Estimates for ideal, clean interfaces

Task: estimate the ML-estimated r2SCAN+rVV10 result for the MoO2(010) [P2_1/c]/Al4C3(0001) [R-3m] interface (remark: this method failed a lab check: work of separation).
Answer: interfacial work of separation 1.16 J m⁻²

Q: What does ML-estimated r2SCAN+rVV10 give for the TaRu(101) [P4/mmm]/AgAlTe2(101) [I-42d] interface (remark: this method failed a lab check: work of separation)?
A: The interfacial work of separation is 1.94 J m⁻².